Learned estimates of DFT results for known or invented materials.

formula	symmetry	theory	remark	result
amorphous Al55Si28P17 oxide	-	ML-r2SCAN+rVV10	a learned potential made the glass	ΔE_form -2.97 eV per atom
C5 Cl5 N1	Pc, #7	ML-HSE06 hybrid DFT	-	predicted band gap 4.42 eV
Ag2 Li3	R-3m, #166	ML-r2SCAN+rVV10	-	shear modulus G 13.5 GPa
Mg(0001)–ThH2-type Pt₂Si(112) interface	-	ML-r2SCAN+rVV10	this method failed a lab check	ideal work of separation (W_sep) 2.66 J m⁻²
Al(110)/Ni₃B(010) interface	-	ML-r2SCAN+rVV10	this method failed a lab check	separation work 4.88 J m⁻²
film of largely disordered Lu₃Nb on amorphous SiO₂	-	ML-r2SCAN meta-GGA	a learned potential made the glass; this method failed a lab check	EWF 3.23 eV
Fe2 Ga5 Pt1	Pmm2, #25	ML-r2SCAN, quasi-harmonic to first order	-	α_V/3 at 300 K (r2SCAN) 14.0 ×10⁻⁶ K⁻¹
O6 Sr1 Tb2 Zr1	P2₁/c, #14	ML-r2SCANh	without LO-TO splitting	ω_max(Γ) 704 cm-1